Approximate values from a learned model for possibly hypothetical materials.

ML-r2SCAN+rVV10 run on C10H9Y3Ge3 (space group No. 2) finished: m_e* (DOS) = 2.50 m_0